Surrogate-model predictions

compound, space group, case, functional, remark, result
cubic Y2O3, -, first-neighbour pair formed by S on the O sublattice and Zr at a site normally held by Y, estimated HSE06, -, binding energy of the neutral pair 0.57 eV
zinc-blende ZnTe, -, one P atom in place of a host Zn atom and C at an interstitial site side by side, ML-predicted HSE06, -, pair binding energy for a Fermi level at the valence band's top 0.52 eV
CaF2, Fm-3m, P at a Ca site paired with a Ca vacancy, estimated HSE06, -, reaction energy gain for P_Ca(+1) + v_Ca(-2) → P_Ca–v_Ca(-1) 1.13 eV
GaN, P63mc, "Mn_Ga + V_Ga complex carrying total charge -3, wurtzite", ML-predicted r2SCAN, -, rate-limiting migration barrier 2.18 eV
monoclinic HfO2, -, interstitial Mn atom adjacent to an extra N atom between lattice sites, surrogate HSE06, -, energy released by the reaction Mn_i(+4) + N_i(+2) → Mn_i–N_i(+6) -1.36 eV
zinc-blende GaAs, F-43m, K on Ga's site next to interstitial Ni, ML-predicted HSE06, shallow levels aren't counted, transition level above valence band (+1/0) 0.07 eV
α-quartz SiO2, -, Cu atom at an interstitial site beside substitutional F on the O sublattice, ML-predicted HSE06, -, fixed-charge binding energy (q = -2) 0.07 eV
θ-Al2O3, -, nearest-neighbor pair of a Fe_Al substitution and a Fe_Al substitution, ML-HSE06, -, energy gain upon Fe_Al(-1) + Fe_Al(0) → Fe_Al–Fe_Al(-1) 0.27 eV
β-Ga2O3, -, molybdenum substituting for gallium paired with interstitial chromium, surrogate HSE06, shallow levels aren't counted, +5/+4 level relative to the VBM 1.01 eV
h-BN, -, interstitial O beside Nb at a B site, ML-estimated HSE06, shallow levels aren't counted, thermodynamic charge transition level (+2/+1) from the valence band 0.75 eV
wurtzite AlN, P63mc, Zn_Al-Zr_Al complex, ML-predicted HSE06, shallow levels aren't counted, depth of the +1/0 level below the CBM 5.2 eV
tetragonal SrTiO3, -, one Cl atom in an interstitial position adjacent to an empty Sr lattice site, ML-predicted HSE06, shallow levels aren't counted, distance of the -2/-3 level below the conduction band 0.46 eV